BaSb2Te4 (space group P63mc), at 300 K; ML-r²SCAN+rVV10; lattice thermal conductivity κ_l in the absence of isotopic disorder: 0.75 W/mK
MnTaSe4 (space group C2/m); ML-r²SCAN+rVV10; intraband plasma frequency: 2.58 eV
non-crystalline GeAsSe (atomic ratio Ge:As:Se = 33:6:61); ML-r²SCAN with HSE06's shift (remark: a learned potential made the glass; this method failed a lab check); estimated E_g (Tauc): 1.42 eV
Ta4SiN2 (space group Cmcm); ML-r²SCANh; estimated band gap E_g: 0.00 eV
non-crystalline Al–Pb–O (26.1 at.% Al, 17.4 at.% Pb and 56.5 at.% O); ML-r²SCAN+rVV10 (remark: a learned potential made the glass); E: 60 GPa
Bi2ZnO4 (space group Pccm), missing Bi atom; ML-r²SCAN+rVV10 with HSE06 band edges (remark: further charges may be stable); (0/-) charge transition level above the VBM: 0.94 eV
amorphous Al57As43 oxide; an ML model of a learned potential; mass density (ρ): 3.29 g/cm3
Ca3In4O9 (space group P-1); ML-DFT-r2SCAN; modulus of rigidity: 61 GPa
non-crystalline GeSiS (atomic ratio Ge:Si:S = 16:20:64); an ML model of a learned potential; mass density (ρ): 2.08 g/cm3
chromium(110) on fluorite-structured calcium fluoride (111); ML-r²SCAN+rVV10 with HSE06 band edges; Schottky barrier height for electrons: 3.03 eV
BL InOBr; ML-r²SCAN+rVV10 (remark: this method failed a lab check); separation energy per unit area: 0.214 J/m²
non-crystalline Al–Si–Y–O (17.6 at.% Al, 12.4 at.% Si, 7.5 at.% Y and 62.5 at.% O); an ML model of a learned potential; mass density (ρ): 3.17 g/cm3